Surrogate-model predictions

compound & theory & remark & work of separation [J/m²] \\
\hline
K2S(110)/CaF2(110) interface & estimated r²SCAN+rVV10 & - & 0.8 \\
R-3m Pt2Te3(0001) on P-3m1 CaCd2As2(0001) & estimated r²SCAN+rVV10 & this method failed a lab check: work of separation & 0.4 \\
Pa(110)/HfSiS(001) interface & estimated r²SCAN+rVV10 & - & 1.9 \\
Rh(111) on LiYF4(101) (scheelite structure) & estimated r²SCAN+rVV10 & this method failed a lab check: a work of adhesion's change between two substrates & 0.6 \\
Cr3C(001)/Dy(0001) interface & estimated r²SCAN+rVV10 & - & 3.9 \\
Co(0001) coating on ZnGa2O4(001) & estimated r²SCAN+rVV10 & this method failed a lab check: a work of adhesion's change between two substrates & 1.4 \\
MgCl2(0001)/TaBO4(100) interface & estimated r²SCAN+rVV10 & - & 0.3 \\
NbC(100)/ZrSiSe(001) interface & estimated r²SCAN+rVV10 & - & 0.7 \\